Sc(0001) on Al2O3(100) (β-gallia structure) | ML-r2SCAN+rVV10 (remark: this method failed a lab check) | contact angle 105 degrees
Si10H10I4MnN2 (space group C2/c) | ML-r2SCAN+rVV10 | widest phonon gap 1451 cm-1
Rh₃C₄S₁₆ (space group Cccm) | ML-r2SCAN+U+rVV10 | volume 20.3 Å³ per atom
SnScF₇ (space group P2₁) | ML-r2SCAN shifted to the HSE06 gap | predicted onset above band gap 0.231 eV
Pd₃SiAu₃ (space group P6₃/mcm) | ML-r²SCAN | states at the Fermi level 0.335 per eV per atom
FGe₂ (space group Imma) | ML-r²SCAN | mean sound speed 2.12 km/s
Sc4ZnCuPd3 (space group C2/m) | ML-r²SCAN | permittivity at 633 nm (ε2) 7.9
BiSr₂SbO₆ (space group P2₁/c) | ML-r²SCAN | widest phonon gap 42 cm-1